ML-HSE gives a (001) slab of titanium tin oxide Ti<sub>3</sub>SnO<sub>8</sub> (Immm, orthorhombic) (from the bulk band edges) an ionization potential (IP) of 8.18 eV.
ML-r²SCAN predicts that Ge2Nb2N5 (P-3m1) has a direction-averaged coefficient of linear thermal expansion (CLTE) at 300 K of 8.4 ×10⁻⁶ K⁻¹.
ML-HSE gives Np on Cs's site in Cs3NpNbGe4O15 (C2/c) (remark: further charges may be stable) a donor level (0/+) above E<sub>v</sub> of 3.43 eV.
ML-r²SCAN gives La<sub>2</sub>Hf<sub>2</sub>O<sub>5</sub>Se<sub>2</sub> (C2/m, monoclinic) an incompressibility of 104 GPa.